Surrogate-model predictions

Pm-3m MgPd(110) on P21/c LaTaO4(001) was studied in estimated r²SCAN+rVV10 (remark: this method failed a lab check: work of separation), where its interfacial work of separation equals 1.15 J/m2.